Machine-learning estimates, not calculations

1. wurtzite ZnO, Cu_Zn substitutional defect immediately neighbouring Cu on the Zn sublattice: ML-predicted HSE06 binding energy (positive if they attract) (Cu_Zn(0) + Cu_Zn(0) + e⁻ → Cu_Zn–Cu_Zn(-1)) 0.22 eV
2. SiC (P63mc), +2 state of Mo_int, 4H: ML-r2SCAN migration barrier 2.99 eV
3. diamond-cubic Ge, Ru on Ge's site next to interstitial N: ML-estimated HSE06 (remark: shallow levels aren't counted) +1/0 level relative to the VBM 0.6 eV
4. Al2O3, interstitially diffusing As carrying total charge +3, corundum: ML-predicted r2SCAN rate-limiting migration barrier 2.91 eV
5. monoclinic ZrO2, Na substituting for Zr with a single N interstitial as its nearest neighbour: ML-HSE06 (remark: shallow levels aren't counted) ε(-4/-5) above the valence band maximum 4.36 eV
6. rhombohedral LaAlO3 (R-3c), Ca occupying one Al site paired with Be substituting for La at nearest-neighbour distance: ML-HSE06 binding energy (positive if they attract) (Be_La(0) + Ca_Al(0) → Be_La–Ca_Al(0)) 1.5 eV
7. bixbyite In2O3, complex of a Hf atom occupying an In site and Mn on the In site: surrogate HSE06 (remark: shallow levels aren't counted) +3/+2 ionization level above the VBM 0.17 eV
8. silicon, interstitial Mn next to interstitial Si: estimated HSE06 (remark: shallow levels aren't counted) location of ε(0/-1) above the valence band edge 1.13 eV
9. zinc-blende GaP, vacancy-mediated N_P (V_P partner) in the +1 charge state: ML-predicted r2SCAN migration barrier 2.68 eV
10. 2H-AlN, Cd on Al's site next to interstitial Cr: ML-HSE06 E_B (neutral) 3.95 eV
11. monoclinic HfO2, single O interstitial paired with the Be-on-Hf substitution at nearest-neighbour distance: surrogate HSE06 (remark: shallow levels aren't counted) ε(-1/-2) above the valence band maximum 1.97 eV
12. bcc W, W-site Bi with an adjacent W vacancy: ML-r2SCAN energy barrier for diffusion (excluding formation) 2.29 eV
13. hafnon (HfSiO4), vacant Hf site beside La substituting for Hf: ML-HSE06 binding energy (positive if they attract) (La_Hf(-1) + v_Hf(-4) → La_Hf–v_Hf(-5)) -0.94 eV
14. α-quartz SiO2, complex of beryllium on the silicon site and a sodium interstitial: estimated HSE06 binding energy (positive if they attract) (Be_Si(0) + Na_i(+1) → Be_Si–Na_i(+1)) 0.67 eV
15. anatase (TiO2), Sc on Ti's site next to interstitial K: ML-estimated HSE06 (remark: shallow levels aren't counted) transition level above valence band (+1/0) 0.75 eV
16. wurtzite GaN, tellurium atom occupying a nitrogen site beside a manganese atom occupying a gallium site: estimated HSE06 pair binding energy (Mn_Ga(+1) + Te_N(+1) → Mn_Ga–Te_N(+2)) 0.62 eV
17. rutile GeO2, Fe_Ge substitution beside As at an O site: ML-estimated HSE06 (remark: shallow levels aren't counted) transition level above valence band (+4/+3) 1.09 eV
18. C (Fd-3m), substitutional Ga on the C sublattice paired with substitutional Ge on the C sublattice: ML-predicted HSE06 (remark: shallow levels aren't counted) +1/0 thermodynamic level below the CBM 3.09 eV
19. zinc-blende ZnTe, Se substituting Te and migrating via a Te vacancy [-2]: surrogate r2SCAN migration enthalpy 2.19 eV
20. zinc blende GaAs (F-43m), complex of vanadium at an interstitial site and Cu on the Ga site: ML-HSE binding energy (positive if they attract) (between neutral defects) 2.4 eV
21. rutile SnO2, Cl atom at an interstitial site beside Mo at a Sn site: estimated HSE06 (remark: shallow levels aren't counted) transition level below conduction band (+2/+1) 0.85 eV
22. zinc-blende ZnS, S on the Zn sublattice in the first coordination shell of one Sn atom in place of a host Zn atom: ML-predicted HSE06 (remark: shallow levels aren't counted) ε(0/-2) referenced to the valence band edge 2.61 eV
23. litharge-type SnO, missing oxygen atom beside a tungsten atom occupying a tin site: ML-HSE06 binding energy, neutral complex from neutral partners 0.29 eV
24. BeO (P63mc), N migration by the interstitial mechanism, wurtzite, charge +3: ML-estimated r2SCAN energy barrier for diffusion (excluding formation) 2.18 eV
25. β-Si3N4, nearest-neighbor pair of Te replacing a N atom and C on the N site: ML-predicted HSE06 (remark: shallow levels aren't counted) +1/0 charge-state transition energy above the VBM 1.69 eV
26. WSe2 (P63/mmc), Sb interstitial, q = +1, bulk 2H: ML-HSE06 migration barrier 1.11 eV
27. 2H-WS2, nearest-neighbour configuration of a single S atom replacing W and interstitial Li: ML-HSE06 binding energy, neutral complex from neutral partners 1.33 eV
28. 2H-MoS2, nearest-neighbor pair of beryllium on the molybdenum site and a B_Mo substitution: ML-estimated HSE06 (remark: shallow levels aren't counted) transition level for -1/-2 relative to the VBM 0.68 eV
29. ZrSiO4 (I41/amd), Fe_Si substitution next to P at an O site: ML-HSE06 binding energy for Fe_Si(-1) + P_O(+2) → Fe_Si–P_O(+1) 2.49 eV
30. zinc-blende InP, B atom occupying an In site paired with a N_P substitution: estimated HSE06 defect-pair binding energy for B_In(0) + N_P(0) → B_In–N_P(0) -0.3 eV
31. monoclinic Ga2O3, C_O-Ge_Ga pair: ML-predicted HSE06 binding energy of the neutral pair 1.39 eV
32. cubic Y2O3 (Ia-3), nearest-neighbor pair of a nickel interstitial and aluminum in place of one yttrium atom: ML-predicted HSE06 (remark: shallow levels aren't counted) E_C − ε(+1/0) 2.45 eV